| formula | symmetry | theory | valence-band separation E_v1 − E_v2 [eV] |
|---|---|---|---|
| Sr2HgF6 (strontium mercury fluoride) | Immm, #71 | ML-DFT-r2SCAN | 0.016 |
| Na3Cd2TaO6 (sodium cadmium tantalum oxide) | C2/m, #12 | ML-r2SCAN+rVV10 | 0.009 |
| AlBr2Cl | C2, #5 | ML-r2SCAN+rVV10 | 0.200 |
| AlFGeSr | P3m1, #156 | ML-DFT-r2SCAN | 0.000 |
| Fr3Rb2TlBr6 (francium rubidium thallium bromide) | C222_1, #20 | ML-r2SCAN+rVV10 | 0.561 |
| LiCaPaF8 (lithium calcium protactinium fluoride) | Pmmm, #47 | ML-DFT-r2SCAN | 0.010 |
| C22H28Mg2O4 | P-1, #2 | ML-r2SCAN+rVV10 | 0.044 |
| BiCa2Li3Sb2Yb | Amm2, #38 | ML-r2SCAN+rVV10 | 0.004 |
| Br4ClCs9F3H4Na3 | P2_1/m, #11 | ML-r2SCAN+rVV10 | 0.002 |
| H2LiPS4 | P1, #1 | ML-DFT-r2SCAN | 0.172 |
| C16H28N10O10Zn | P-1, #2 | ML-r2SCAN+rVV10 | 0.048 |
| C6H15Cl3B3Sc | P2_1/m, #11 | ML-r2SCAN+rVV10 | 0.000 |
| Cs6MoP4 | P63mc | ML-r2SCAN+rVV10 | 0.014 |
| K2BeTe2 (potassium beryllium telluride) | Ibam, #72 | ML-r2SCAN+rVV10 | 0.044 |
| GePbSe2 | Pmc2_1, #26 | ML-DFT-r2SCAN | 0.140 |
| Li3SnPd2N3O3 | P21/c | ML-DFT-r2SCAN | 0.025 |
| LiSr3TaO6 | R-3c | ML-DFT-r2SCAN | 0.001 |
| K2HfTe3 (potassium hafnium telluride) | Cmcm, #63 | ML-r2SCAN+rVV10 | 0.179 |
| BaNiSnF6 (barium nickel tin fluoride) | P3, #143 | ML-DFT-r2SCAN | 0.929 |
| AgZnH3 | R-3c | ML-DFT-r2SCAN | 0.411 |
| Ba3P4 (barium phosphide) | Fdd2, #43 | ML-DFT-r2SCAN | 0.057 |
| Li3AgSe2 (lithium silver selenide) | Ibam, #72 | ML-DFT-r2SCAN | 0.401 |
| HfCl2 | Pmn21 | ML-r2SCAN+rVV10 | 0.411 |
| C4H10Al3NZr | P-1, #2 | ML-r2SCAN+rVV10 | 0.070 |